Estimates from a network trained on simulations.

ML-r2SCAN+rVV10 run on Ba8GaBiN5 (Cmc2_1, orthorhombic) finished: total density of states (TDOS) at EF = 0.158 per eV per atom